Estimated by a model fitted to DFT

With ML-estimated HSE06, we obtain for K occupying one Al site as a nearest neighbour of the Zr-on-Al substitution in α-Al2O3 (R-3c) a binding energy evaluated at the valence band's top of -0.18 eV.

Calculations on a complex of a V_Hf vacancy and an extra, interstitial N atom in monoclinic HfO2 (P21/c) with ML-HSE06 yield a pair binding energy at total charge +3 of 3.47 eV.

With ML-predicted HSE06, we obtain for a complex of one Be atom in an interstitial position and the Cl_N substitutional defect at nearest-neighbour separation in wurtzite GaN (P63mc) a fixed-charge binding energy for Cl_N(0) + Be_i(+2) → Cl_N–Be_i(+2) of 0.31 eV.

Calculations on the first-neighbour pair formed by a single Ni interstitial and Zr at a site normally held by Be in wurtzite BeO with ML-predicted HSE06 yield an energy gain upon Zr_Be(+2) + Ni_i(0) → Zr_Be–Ni_i(+2) of 0.7 eV.

With ML-estimated HSE06, we obtain for Ga on the Hf sublattice immediately neighbouring Sc at a site normally held by Zr in HfZrO4 (Pc) (an ordered alloy) a fixed-charge binding energy (q = +1) of 0.84 eV.

With ML-estimated HSE06, we obtain for the Ni_i defect next to substitutional W on the Zr site in zircon-type ZrSiO4 an energy lowering upon pairing, W_Zr(+2) + Ni_i(+1) → W_Zr–Ni_i(+3) of -0.54 eV.

Calculations on Cd on Zr's site next to a vacancy of O in monoclinic ZrO2 with ML-HSE06 yield a complex binding energy, Cd_Zr(-2) + v_O(0) → Cd_Zr–v_O(-2) of 1.12 eV.

Calculations on an extra Cl atom between lattice sites and Bi at a site normally held by Si side by side in diamond cubic Si (Fd-3m) with ML-HSE06 yield a fixed-charge binding energy (q = +2) of -0.37 eV.

With ML-estimated HSE06, we obtain for an extra, interstitial Cu atom beside a Si atom occupying a B site in BN (F-43m) a pair binding energy (Si_B(+1) + Cu_i(+2) → Si_B–Cu_i(+3)) of -1.38 eV.